Task: estimate the ML-r2SCAN+rVV10 with HSE06 band edges result for substitutional oxygen on the gallium site in defect chalcopyrite MnGa₂S₄ (remark: further charges may be stable).
Answer: ε(0/1−) − Ev 1.64 eV

Q: What does ML-HSE give for substitutional zinc on the indium site in MgZrIrIn (F4̄3m, no. 216) (remark: further charges may be stable)?
A: The ε(0/1−) − Ev is 0.00 eV.

Task: estimate the ML-HSE result for substitutional nitrogen on the oxygen site in In₂TeO₆ (P321, no. 150) (remark: further charges may be stable).
Answer: ε(0/1−) − Ev 2.60 eV

Task: estimate the ML-r2SCAN with HSE06 band edges result for substitutional magnesium on the calcium site in CaInF₅ (Immm, no. 71) (remark: further charges may be stable).
Answer: ε(0/1−) − Ev 6.94 eV

Q: What does ML-HSE give for Ca on Ag's site in Ag3AlO3 (R-3c) (remark: further charges may be stable)?
A: The ε(0/1−) − Ev is 1.96 eV.

Q: What does ML-HSE give for substitutional magnesium on the yttrium site in YF₃ (P6₃/m, no. 176) (remark: further charges may be stable)?
A: The ε(0/1−) − Ev is 1.78 eV.

Task: estimate the ML-HSE result for substitutional nitrogen on the oxygen site in SrLaMgTaO₆ (Pc, no. 7) (remark: further charges may be stable).
Answer: ε(0/1−) − Ev 2.03 eV

Task: estimate the ML-HSE result for substitutional bismuth on the platinum site in PtOF₂ (Pca2₁, no. 29) (remark: further charges may be stable).
Answer: ε(0/1−) − Ev 1.04 eV

Task: estimate the ML-r2SCAN with HSE06 band edges result for P vacancy in Na2CP2 (I4/mmm) (remark: further charges may be stable).
Answer: ε(0/1−) − Ev 2.50 eV

Task: estimate the ML-HSE result for substitutional lithium on the calcium site in CaH₂P₂O₇ (C2/c, no. 15) (remark: further charges may be stable).
Answer: ε(0/1−) − Ev 1.26 eV

Task: estimate the ML-HSE result for substitutional carbon on the phosphorus site in In₄AsP₃ (P4̄3m, no. 215) (remark: further charges may be stable).
Answer: ε(0/1−) − Ev 0.04 eV

Q: What does ML-r2SCAN with HSE06 band edges give for substitutional carbon on the oxygen site in Ti₃Sn₇O₂₀ (Cmmm, no. 65) (remark: further charges may be stable)?
A: The ε(0/1−) − Ev is 2.58 eV.

Q: What does ML-HSE give for substitutional chromium on the gallium site in chalcopyrite Ga₂SbAs (remark: further charges may be stable)?
A: The ε(0/1−) − Ev is 0.46 eV.

Task: estimate the ML-r2SCAN with HSE06 band edges result for substitutional selenium on the sulfur site in CaS (Fm3̄m, no. 225) (remark: further charges may be stable).
Answer: ε(0/1−) − Ev 4.00 eV

Task: estimate the ML-HSE result for substitutional magnesium on the neodymium site in BaNd₂B₄O₁₀ (P2₁/c, no. 14) (remark: further charges may be stable; 4f levels left out).
Answer: ε(0/1−) − Ev 0.73 eV

Task: estimate the ML-DD-RSH-CAM result for substitutional antimony on the magnesium site in Mg₂NbN₃ (Cmme, no. 67) (remark: further charges may be stable).
Answer: ε(0/1−) − Ev 3.01 eV

Task: estimate the ML-r2SCAN with HSE06 band edges result for F on O's site in SrPdP2O7 (Imma) (remark: further charges may be stable).
Answer: ε(0/1−) − Ev 1.82 eV

Task: estimate the ML-r2SCAN with HSE06 band edges result for a platinum antisite on the calcium site in CaSm₂PtO₅ (P4/mbm, no. 127) (remark: further charges may be stable; 4f levels left out).
Answer: ε(0/1−) − Ev 1.45 eV

Q: What does ML-HSE give for the nitrogen self-interstitial in Ge₃N₄ (P6₃/m, no. 176) (remark: further charges may be stable)?
A: The ε(0/1−) − Ev is 2.46 eV.

Task: estimate the ML-r2SCAN+rVV10 with HSE06 band edges result for substitutional fluorine on the selenium site in BaAsSe₃ (P2₁/c, no. 14) (remark: further charges may be stable).
Answer: ε(0/1−) − Ev 0.99 eV

Task: estimate the ML-DD-RSH-CAM result for Mg on Al's site in Li3AlF6 (Pna21) (remark: further charges may be stable).
Answer: ε(0/1−) − Ev 4.38 eV

Q: What does ML-HSE give for N on O's site in Sr2MgTeO6 (C2/m) (remark: further charges may be stable)?
A: The ε(0/1−) − Ev is 2.27 eV.

Task: estimate the ML-HSE result for interstitial O in AlCuO2 (P21/m) (remark: further charges may be stable).
Answer: ε(0/1−) − Ev 1.68 eV

Q: What does ML-HSE give for a thallium antisite on the selenium site in Tl₂PoSe₃ (P2₁/m, no. 11) (remark: further charges may be stable)?
A: The ε(0/1−) − Ev is 0.47 eV.